Ni3DyAs2 (C2/m, no. 12) was studied in ML-r2SCAN meta-GGA, where its ΔE$_{f}$ equals -0.75 eV/atom. Gd2Al3Tl5F20 (R-3) was studied in ML-r2SCAN meta-GGA, where its ΔE$_{f}$ equals -3.39 eV/atom. Zr$_{2}$Ga$_{5}$Fe$_{2}$Co$_{3}$Ir$_{2}$ (Pm, no. 6) was studied in ML-r2SCAN meta-GGA, where its ΔE$_{f}$ equals -0.40 eV/atom. Within ML-r2SCAN meta-GGA, AgAu4In2Pt (R-3m) is found to have a ΔE$_{f}$ of -0.17 eV/atom. Within ML-r2SCAN meta-GGA, Y5CoIn3 (P63/mcm) is found to have a ΔE$_{f}$ of -0.45 eV/atom. Within ML-r2SCAN meta-GGA, Li$_{2}$GeO$_{3}$ (Cmc2$_{1}$, no. 36) is found to have a ΔE$_{f}$ of -2.13 eV/atom. Within ML-r2SCAN meta-GGA, GaSi$_{4}$C$_{4}$N (R3m, no. 160) is found to have a ΔE$_{f}$ of -0.42 eV/atom. Os4AlSi3 (Im-3m) was studied in ML-r2SCAN meta-GGA, where its ΔE$_{f}$ equals -0.41 eV/atom. Fr$_{7}$Ce$_{3}$Fe$_{2}$P$_{9}$Cl$_{12}$ (P4/mmm, no. 123) was studied in ML-r2SCAN+U, where its ΔE$_{f}$ equals -1.66 eV/atom. Within ML-r2SCAN meta-GGA, Ta$_{5}$Ti$_{4}$As$_{2}$Se$_{16}$ (Cm, no. 8) is found to have a ΔE$_{f}$ of -1.01 eV/atom. Mg4Te3S (Pmn21) was studied in ML-r2SCAN meta-GGA, where its ΔE$_{f}$ equals -1.20 eV/atom. La$_{6}$IrSb$_{2}$ (P$\bar{6}$2m, no. 189) was studied in ML-r2SCAN+rVV10, where its ΔE$_{f}$ equals -0.92 eV/atom. LaAsTe (P4/nmm, no. 129) was studied in ML-optB86b-vdW, where its ΔE$_{f}$ equals -1.34 eV/atom. Within ML-r2SCAN meta-GGA, Os4ZnAl6Si (P2) is found to have a ΔE$_{f}$ of -0.50 eV/atom. Within ML-r2SCAN meta-GGA, Nb$_{2}$Pt$_{9}$Au (P4/mmm, no. 123) is found to have a ΔE$_{f}$ of -0.52 eV/atom. Within ML-HSE06 hybrid DFT, KCu$_{2}$PS$_{4}$ (Pmn2$_{1}$, no. 31) is found to have a ΔE$_{f}$ of -0.62 eV/atom.